crystal & space group & functional & static dielectric constant \\
\hline
Na5Ge2SbPbSe8 & C2 & ML-r2SCAN+rVV10 and HSE06 & 18.7 \\
BaYb$_{2}$Si$_{3}$O$_{10}$ & P2$_{1}$/m, no. 11 & ML-r2SCAN and HSE06 & 9.6 \\
PdGe$_{15}$O$_{32}$ & C2, no. 5 & ML-DFT-HSE06 & 12.5 \\
Fe$_{2}$CoBi$_{2}$B$_{4}$O$_{13}$ & C2/c, no. 15 & ML-r2SCAN+U, with HSE06's ε∞ & 18.8 \\
Ba$_{6}$In$_{2}$Si$_{4}$Te$_{7}$S$_{6}$O$_{2}$ & I$\bar{4}$c2, no. 120 & ML-r2SCAN and r2SCAN+rVV10 & 12.4 \\
Mg$_{4}$Os$_{2}$O$_{9}$ & P$\bar{3}$c1, no. 165 & ML-DFT-r2SCAN & 12.5 \\
ScBi$_{3}$Te$_{6}$ & P2$_{1}$/m, no. 11 & ML-r2SCAN+rVV10 & 43.7 \\
RbBa2Cr2F11 & I4/mmm & ML-r2SCAN+U and HSE06 & 6.9 \\
CdHg3O4 & P-43m & ML-HSEsol & 17.6 \\
ordered P$_{2}$Se$_{1.5}$S$_{1.5}$ & Pmc2$_{1}$, no. 26 & ML-r2SCAN and r2SCAN+rVV10 & 31.9 \\
RbCaI$_{3}$ & Cmcm, no. 63 & ML-r2SCAN and r2SCAN+rVV10 & 6.8 \\
CoFeF$_{6}$ & P$\bar{1}$, no. 2 & ML-r2SCAN+U and HSE06 & 8.3 \\
NaSiBO4 & I-4 & ML-DFT-r2SCAN & 5.74 \\
BS & I4/m, no. 87 & ML-DFT-r2SCAN & 6.31 \\
ordered LaIn$_{0.25}$Ga$_{0.75}$N$_{2}$ & P3$_{1}$21, no. 152 & ML-DFT-HSE06 & 27.8 \\
Na$_{3}$Cu$_{2}$F$_{7}$ & P$\bar{3}$m1, no. 164 & ML-r2SCAN+U and HSE06 & 7.1 \\